PbSi2 [I41/amd]
functional: ML-r²SCAN
room-temperature resistivity: 34.8 μΩ cm

TaVGe [P4/nmm]
functional: ML-r²SCAN
room-temperature resistivity: 24.2 μΩ cm

Li6In4Bi3PdRh9 [P4/nmm]
functional: ML-r²SCAN
room-temperature resistivity: 18.9 μΩ cm

Y5Zr5TaN12 (yttrium zirconium tantalum nitride) [R-3m, No. 166]
functional: ML-r²SCAN
room-temperature resistivity: 27.2 μΩ cm

Ti5Nb6Ge6 [C2/m]
functional: ML-PBEsol+SOC
room-temperature resistivity: 105 μΩ cm

TcNi intermetallic [P4/nmm, No. 129]
functional: ML-GGA-PBEsol
room-temperature resistivity: 13.8 μΩ cm

ZrAu2 [Immm]
functional: ML-PBEsol+SOC
room-temperature resistivity: 23.9 μΩ cm

Th2In [I4/mcm]
functional: ML-r²SCAN
room-temperature resistivity: 44.2 μΩ cm

Sr4Hf3IrO12 (strontium hafnium iridium oxide) [Pmn21, No. 31]
functional: ML-GGA-PBEsol
room-temperature resistivity: 85 μΩ cm

ErFeB4 (erbium iron boride) [Immm, No. 71]
functional: ML-GGA-PBEsol
room-temperature resistivity: 34.7 μΩ cm

B2 C2 Y1 [P4/mbm, No. 127]
functional: ML-GGA-PBEsol
room-temperature resistivity: 14.7 μΩ cm

SnNi2Cu2Al intermetallic [Cmmm, No. 65]
functional: ML-r²SCAN
room-temperature resistivity: 7.9 μΩ cm

TiVCrFe [P4mm]
functional: ML-r²SCAN
room-temperature resistivity: 16.3 μΩ cm

Mg7Zn5In5Ir7 intermetallic [R-3m, No. 166]
functional: ML-r²SCAN
room-temperature resistivity: 35.3 μΩ cm

Ta3SnRu3W13 intermetallic [R3m, No. 160]
functional: ML-r²SCAN
room-temperature resistivity: 31.6 μΩ cm

Sc8Sn3S4 (scandium tin sulfide) [P-1, No. 2]
functional: ML-r²SCAN
room-temperature resistivity: 67 μΩ cm

Ge4 Pa3 Si2 Ti6 [Immm, No. 71]
functional: ML-GGA-PBEsol
room-temperature resistivity: 80 μΩ cm

Mn3Pd4Cr intermetallic [R3m, No. 160]
functional: ML-GGA-PBEsol
room-temperature resistivity: 28.6 μΩ cm

BaMn3Rh13 intermetallic [R3m, No. 160]
functional: ML-PBEsol+SOC
room-temperature resistivity: 80 μΩ cm

Y6Bi5Te (yttrium bismuth telluride) [C2/m, No. 12]
functional: ML-r²SCAN
room-temperature resistivity: 24.1 μΩ cm

Au3 Na2 P3 Rh10 [Cmcm, No. 63]
functional: ML-r²SCAN
room-temperature resistivity: 45.2 μΩ cm

MgCu4Ge (magnesium copper germanide) [F-43m, No. 216]
functional: ML-r²SCAN
room-temperature resistivity: 13.5 μΩ cm

Zr3Ag4Sn4 [C2/m]
functional: ML-r²SCAN
room-temperature resistivity: 59 μΩ cm

LaMn intermetallic [Cmcm, No. 63]
functional: ML-r²SCAN
room-temperature resistivity: 112 μΩ cm

Co3 Sc1 Si4 Zn2 Zr1 [I4/mmm, No. 139]
functional: ML-r²SCAN
room-temperature resistivity: 20.9 μΩ cm

Sc8Bi3Sb3 (scandium bismuth antimonide) [R-3m, No. 166]
functional: ML-r²SCAN
room-temperature resistivity: 90 μΩ cm

ScTi7N2 (scandium titanium nitride) [C2/m, No. 12]
functional: ML-r²SCAN
room-temperature resistivity: 89 μΩ cm

Ge1 Sb1 Se1 [P4/nmm, No. 129]
functional: ML-r²SCAN
room-temperature resistivity: 42.2 μΩ cm

Au1 Cu2 Hf1 In1 Sc2 [Cmcm, No. 63]
functional: ML-r²SCAN
room-temperature resistivity: 50 μΩ cm

C1 O1 Zn4 [R3m, No. 160]
functional: ML-r²SCAN
room-temperature resistivity: 22.9 μΩ cm

Mn2FeS4 (manganese iron sulfide) [Imma, No. 74]
functional: ML-r²SCAN
room-temperature resistivity: 89 μΩ cm

ReRu2OsIr4 intermetallic [Amm2, No. 38]
functional: ML-r²SCAN
room-temperature resistivity: 12.6 μΩ cm